Estimated by a model fitted to DFT

At the ML-r2SCAN+rVV10 level, cubic PtSn₂(110) with a cubic Co₂MnSi(110) overlayer shows a work of separation of 2.46 J m-2.

According to ML-r2SCAN+rVV10, I41/amd Mo2N(101) on P63/mcm Zr5Al3C(10-11) has a work of separation of 4.86 J m-2.